Machine-learning estimates, not calculations

When Li2CN2 (101) covered by trigonal GeO2 (10-10) is calculated with surrogate r²SCAN+rVV10, the work of interfacial separation is 1.69 J m⁻².
When AgMg (110) bonded to Li2O (111) is calculated with surrogate r²SCAN+rVV10 (remark: this method failed a lab check: a work of adhesion's change between two substrates), the work of separation (WoS) is 0.55 J m⁻².
When CdTe (110) covered by CsH (100) is calculated with surrogate r²SCAN+rVV10, the work of interfacial separation is 0.25 J m⁻².
We ran surrogate r²SCAN+rVV10 on Cr(110) on La2SiO5(−101) (X1 oxyorthosilicate structure) (remark: this method failed a lab check: a work of adhesion's change between two substrates) and found that its work of separation (WoS) is 1.46 J m⁻².